These calculated values have been blurred a little, so none is exact

Crystal; Symmetry; Case; Theory; Remark; Result
monoclinic ordered Hf0.5Zr0.5O2; Pc, No. 7; substitutional Y on the Zr site complexed with substitutional Y on the Hf site (Y_Zr–Y_Hf), modeled as an ordered alloy; approximate hybrid DFT (HSE06); "the host may rearrange around Y_Hf–Y_Zr(+1); the host may rearrange around Y_Hf(+1)"; binding energy (> 0 is attractive) for (Y_Hf–Y_Zr)^+ formed from Y_Hf^+ + Y_Zr^0 0.61 eV
anatase (TiO2); -; vacant O site complexed with a vacant O site (Va_O–Va_O); approximate hybrid DFT (HSE06); -; binding energy (> 0 is attractive) for Fermi level at the host's own trapped hole's level -0.42 eV
wurtzite GaN; P63mc; B on Ga's site next to Sc on Ga's site; approximate hybrid DFT (HSE06); -; binding energy (> 0 is attractive) for (B_Ga–Sc_Ga)^0 formed from B_Ga^0 + Sc_Ga^0 -0.14 eV
3C-SiC; F-43m; B on Si's site next to B on Si's site; approximate hybrid DFT (HSE06); -; binding energy (> 0 is attractive) for (B_Si–B_Si)^2- formed from B_Si^- + B_Si^- -0.7 eV